Estimated by a model fitted to DFT

Task: estimate the ML-predicted HSE06 result for N in place of one Si atom next to a Fe_i interstitial in 3C-SiC.
Answer: energy released by the reaction N_Si(0) + Fe_i(0) → N_Si–Fe_i(0) 1.6 eV